Calculated results with some random noise added

[approximate HSE06 hybrid DFT] 4H-SiC in P63mc, Al on Si's site next to Al on Si's site: binding energy (positive means attraction) for Al_Si× + Al_Si× -> (Al_Si–Al_Si)× = 0.12 eV
[approximate HSE06 hybrid DFT] quartz (SiO2) in P3221, Ge at the Si position complexed with B at the Si position: binding energy (positive means attraction) for B_Si× + Ge_Si× -> (B_Si–Ge_Si)× = 0.52 eV
[approximate HSE06 hybrid DFT] β-Si3N4 in P63/m, Al at the Si position complexed with Al at the Si position: binding energy (positive means attraction) for neutral pair from neutral constituents = 0.36 eV
[approximate HSE06 hybrid DFT] cubic diamond (C), substitutional Si complexed with substitutional P: binding energy (positive means attraction) for P_C× + Si_C× + e⁻ -> (P_C–Si_C)′ = -0.99 eV